Machine-learning estimates, not calculations

[estimated HSE06] rutile SnO2 (space group P42/mnm), Na_i interstitial beside aluminum at a tin site: binding energy with the Fermi level at mid-gap = 0.72 eV
[ML-predicted HSE06] zircon, ZrSiO4, Li on Zr's site next to Si on Zr's site: fixed-charge binding energy for Li_Zr(-3) + Si_Zr(0) → Li_Zr–Si_Zr(-3) = 0.4 eV
[ML-predicted HSE06] silicon, Li_i interstitial beside a Se_Si substitution: binding energy (positive if they attract) (Fermi level at the valence band's top) = -0.77 eV
[surrogate HSE06] bixbyite In2O3, F_O-Y_In complex: binding energy (positive if they attract) (F_O(+1) + Y_In(0) → F_O–Y_In(+1)) = 0.1 eV
[estimated HSE06] wurtzite GaN, P on the N site next to substitutional Sn on the Ga sublattice: binding energy with the Fermi level at mid-gap = -0.06 eV
[estimated HSE06] monoclinic HfO2 (space group P21/c), substitutional tungsten on the hafnium sublattice beside potassium replacing a hafnium atom: fixed-charge binding energy (q = -2) = 1.07 eV
[surrogate HSE06] θ-Al2O3, N interstitial directly beside Ca on the Al sublattice: binding energy of the complex formed via Ca_Al(-1) + N_i(-1) → Ca_Al–N_i(-2) = -0.4 eV
[estimated HSE06] β-Si3N4 (space group P63/m), 1NN complex of the V_N defect with a single Mn interstitial: complex binding energy, v_N(-2) + Mn_i(-1) → v_N–Mn_i(-3) = 2.34 eV
[estimated HSE06] α-SnO, Br_O-Na_Sn pair: charge-neutral pair binding energy = 1.06 eV
[ML-HSE06] InGaZnO4 (space group P2/m), K on In's site next to Li on Ga's site, an ordered alloy: reaction energy gain for K_In(+1) + Li_Ga(0) → K_In–Li_Ga(+1) = 1.46 eV
[ML-HSE06] wurtzite ZnO, nearest-neighbor pair of S substituting for O and B on the Zn site: complex binding energy with E_F at the valence band's top = 0.22 eV
[surrogate HSE06] zinc-blende GaSb (space group F-43m), Cd-on-Ga substitution as a nearest neighbour of B occupying one Ga site: binding energy for all-neutral constituents = 0.1 eV
[ML-HSE06] zinc-blende GaAs, Cl interstitial beside a Be atom at an interstitial site: binding energy associated with Be_i(+2) + Cl_i(+1) → Be_i–Cl_i(+3) = -0.18 eV
[ML-HSE06] wurtzite AlN, extra C atom between lattice sites next to substitutional S on the N site: binding energy (positive if they attract) (S_N(+1) + C_i(0) → S_N–C_i(+1)) = 0.16 eV
[estimated HSE06] germanium, Cr_i-Cr_i complex: binding energy (positive if they attract) (Fermi level at mid-gap) = 0.63 eV
[ML-predicted HSE06] zinc-blende CdTe, Sn-on-Cd substitution next to Sn at a site normally held by Cd: binding energy when E_F lies at mid-gap = -0.06 eV